Predictions of a model fitted to DFT (not first-principles results):

Li3NbV3BiO10 (space group P21/m) / ML-HSE / estimated bandgap: 2.28 eV
SbO(AsO₄) (space group No. 19) / ML-GW (G₀W₀@r2SCAN) / estimated bandgap: 4.98 eV
Ba₂Cr₅NiPtO₁₅ (space group No. 127) / ML-HSE / estimated bandgap: 0.65 eV
CuMg2ScLa4 (space group P-3m1) / ML-HSE / estimated bandgap: 0.00 eV
La2W2O7(TeO3)2 (space group P-1) / ML-G0W0 with spin-orbit coupling / estimated bandgap: 5.24 eV
RbTlZrF₆ (space group No. 149) / ML-HSE / estimated bandgap: 6.45 eV
Y₂ZnSe₄ spinel / ML-HSE / estimated bandgap: 1.00 eV
Bi₂Al₃S₆ (space group No. 193) / ML-HSE / estimated bandgap: 0.00 eV
In(SO₄)(OH) (space group No. 2) / ML-HSE06+D3 / estimated bandgap: 5.64 eV
Th₄Sc₇Co₂₁C₁₀ (space group No. 6) / ML-HSE / estimated bandgap: 0.00 eV
Na₃BeAgP₂ (space group No. 4) / an ML model of an optimally tuned hybrid with spin-orbit coupling / estimated bandgap: 2.08 eV
Rb4Zr5O12 (space group R-3) / ML-HSE / estimated bandgap: 5.48 eV
C₁₁H₁₆BrClNOPt (space group No. 2) / ML-HSE / estimated bandgap: 3.58 eV
NaTaWO6 (space group Pnma) / ML-DD-r2SCANH / estimated bandgap: 4.89 eV
CsBaCo₂Cl₈ (space group No. 12) / ML-HSE / estimated bandgap: 0.00 eV
Sr₂EuIO₆ (space group No. 14) / ML-HSE / estimated bandgap: 2.48 eV
BeGa₂Te₄ (space group No. 82) / ML-DD-r2SCANH with spin-orbit coupling / estimated bandgap: 1.57 eV
MgInGaS₄ (space group No. 82) / ML-HSE / estimated bandgap: 3.39 eV
Tb₅Te₄ (space group No. 87) / ML-HSE (remark: 4f levels left out) / estimated bandgap: 0.00 eV
Bi₂O(CrO₃)(CrO₄) (space group No. 15) / ML-HSE06+D3 / estimated bandgap: 1.81 eV
Na4Mg5B2SiP8 (space group P1) / ML-HSEsol / estimated bandgap: 2.04 eV
C₈H₁₄O₁₂Ba₂ (space group No. 8) / ML-HSE / estimated bandgap: 6.43 eV
CdBe₂Se₃ (space group No. 43) / ML-G0W0 with spin-orbit coupling / estimated bandgap: 3.81 eV
Li₆Cu₄Be₅USn₄S₂₀ (space group No. 82) / ML-HSE / estimated bandgap: 1.64 eV
NiSiO₃ (space group No. 13) / ML-HSE / estimated bandgap: 5.07 eV
Mo₂O₄Cl₅ (space group No. 55) / ML-HSE / estimated bandgap: 1.69 eV
PNH₂F₂ (space group No. 14) / ML-HSE / estimated bandgap: 6.03 eV
Ca₂TiF₈ (space group No. 12) / ML-HSE / estimated bandgap: 6.24 eV
Sr2PaCl8 (space group C2/m) / ML-HSE / estimated bandgap: 3.25 eV
Y₃SbTe₂ (space group No. 71) / ML-HSE / estimated bandgap: 0.00 eV
Li2GaAlSi4As8 (space group P-4) / ML-HSE / estimated bandgap: 1.61 eV
Cs₂KAlCl₆ (space group No. 225) / ML-HSE / estimated bandgap: 6.19 eV